Rough figures, taken from calculations and perturbed at random

According to approximate HSE06, aluminum in place of one silicon atom paired with substitutional carbon on the silicon sublattice in β-Si3N4 (P63/m) has an energy of the -1/-2 transition below the conduction band bottom of 1.62 eV. At the approximate HSE06 level, the nearest-neighbour pair of Zr on the Al sublattice and the Mg-on-Al substitution in α-Al2O3 (R-3c) shows a -1/-2 transition level relative to the CBM (downward) of 0.2 eV.